Approximate values from a learned model

glassy Ge13Sb21Te37Se9S20 by ML-HSE06 (remark: a learned potential made the glass) -> estimated band gap excluding tail states 1.64 eV
NiSi2 (110)–ML BiOI interface by ML-r2SCAN+rVV10 with HSE06 band edges (remark: this method failed a lab check) -> n-SBH -0.22 eV
glassy 38.7PbO·25.4TeO2·25.4SiO2·10.5La2O3 by ML-r2SCAN with HSE06's shift (remark: a learned potential made the glass; this method failed a lab check) -> estimated Tauc gap 3.65 eV
Sr2MnRuSe6 [C2/m], neutral Se vacancy, in the selenium-rich limit by ML-r2SCAN -> defect formation energy 1.11 eV